Estimates, from a fitted model

ML-estimated cell parameter c of GdAl₃ (R3̄m, rhombohedral) is 11.53 Å at RT.
A: BaAu₂S₄ (space group I4₁/a, tetragonal) has an ML-estimated lattice constant c of 1.80 nm.